Estimated by a model fitted to DFT

We ran ML-predicted HSE06 on the P_Si-S_O complex in α-quartz SiO2 (remark: shallow levels aren't counted) and found that its +2/+1 level relative to the VBM is 0.02 eV.
When the 0 state of the Cr interstitial in Si (diamond-cubic) is calculated with ML-predicted r2SCAN, the long-range migration barrier is 1.02 eV.
We ran estimated HSE06 on a complex of Be on the Zn site and a Na_Ga substitution in InGaZnO4 in P2/m (an ordered alloy) (remark: shallow levels aren't counted) and found that its distance of the -1/-2 level below the conduction band is 1.67 eV.
When Mg on Si's site next to Sn on C's site in 4H-SiC is calculated with ML-HSE06, the complex binding energy, Mg_Si(-2) + Sn_C(0) → Mg_Si–Sn_C(-2) is 0.07 eV.
When Zr on Hf's site next to interstitial H in monoclinic HfO2 is calculated with surrogate HSE06 (remark: shallow levels aren't counted), the energy of the +1/-1 transition above the valence band top is 4 eV.
We ran estimated HSE06 on substitutional Fe on the Al site and the Li-on-Al substitution on neighbouring sites in sapphire (Al2O3) and found that its binding energy with pair and constituents neutral is 1.25 eV.
When the Sc_Ce-C_i complex in ceria (CeO2) in Fm-3m is calculated with ML-HSE06 (remark: shallow levels aren't counted), the +1/-1 ionization level above the VBM is 2.87 eV.
We ran ML-predicted HSE06 on the nearest-neighbour configuration of a single Cl atom replacing O and the Be_In substitutional defect in bixbyite In2O3 in Ia-3 (remark: shallow levels aren't counted) and found that its +2/+1 ionization level above the VBM is 0.51 eV.
When Ti substituting Y and migrating via a Y vacancy with charge -3 in bixbyite Y2O3 is calculated with surrogate r2SCAN, the rate-limiting migration barrier is 2.69 eV.
We ran estimated HSE06 on the As_N-Nb_Ga complex in hexagonal GaN and found that its binding energy (positive if they attract) (As_N(0) + Nb_Ga(+1) → As_N–Nb_Ga(+1)) is 0.36 eV.
When an extra C atom between lattice sites immediately neighbouring the Al-on-Ge substitution in quartz-type GeO2 is calculated with ML-estimated HSE06 (remark: shallow levels aren't counted), the ε(0/-1) referenced to the valence band edge is 4.33 eV.
We ran ML-predicted HSE06 on Ge on the Hf sublattice paired with a single Te atom replacing O at nearest-neighbour distance in HfZrO4 in Pc (an ordered alloy) (remark: shallow levels aren't counted) and found that its ε(0/-1) above the valence band maximum is 4.87 eV.
We ran surrogate r2SCAN on Ge on interstitial sites, q = 0 in BN (zinc-blende) and found that its energy barrier for diffusion (excluding formation) is 1.83 eV.
When As on O's site next to C on O's site in wurtzite BeO is calculated with estimated HSE06, the association energy for As_O(-1) + C_O(0) → As_O–C_O(-1) is 2.03 eV.
When K migration by the interstitial mechanism in SnO2 in P42/mnm (rutile, charge +1) is calculated with ML-predicted r2SCAN, the diffusion barrier is 0.34 eV.
When Sn_i [+4] in ZnSe (zinc-blende) is calculated with ML-predicted r2SCAN, the energy barrier for diffusion (excluding formation) is 1.69 eV.
We ran estimated r2SCAN on the +3 state of vacancy-assisted Br on Te sites (with V_Te) in ZnTe in F-43m (zinc-blende) and found that its energy barrier for diffusion (excluding formation) is 1.41 eV.
We ran ML-predicted HSE06 on the Ca_Ge-O_i complex in diamond-cubic Ge in Fd-3m (remark: shallow levels aren't counted) and found that its 0/-2 level relative to the VBM is 0.58 eV.
We ran ML-estimated HSE06 on a nearest-neighbor pair of substitutional Be on the Ti sublattice and Ag at a Ti site in anatase TiO2 (remark: shallow levels aren't counted) and found that its distance of the 0/-1 level below the conduction band is 2.5 eV.
We ran ML-estimated HSE06 on substitutional La on the Ga site directly beside an interstitial Li atom in monoclinic Ga2O3 and found that its neutral binding energy is 0.14 eV.
When N on O's site next to interstitial Li in baddeleyite (ZrO2) is calculated with ML-predicted HSE06, the binding energy (positive if they attract) (Fermi level at the conduction band's bottom) is 0.13 eV.
We ran ML-HSE06 on a complex of substitutional B on the Si sublattice and Mn at a Hf site in zircon-type HfSiO4 (remark: shallow levels aren't counted) and found that its transition level above valence band (+2/+1) is 0.22 eV.
We ran ML-estimated HSE06 on Cu on the Ga sublattice paired with one Hf atom in place of a host Ga atom at nearest-neighbour distance in zinc-blende GaAs in F-43m (remark: shallow levels aren't counted) and found that its E(0/-1) − E_VBM is 0.23 eV.
When the C_As-Ca_Ga pair in CuAu-I ordered InGaAs2 (an ordered alloy) is calculated with ML-HSE06, the binding energy of the pair in charge state -1 is 0.21 eV.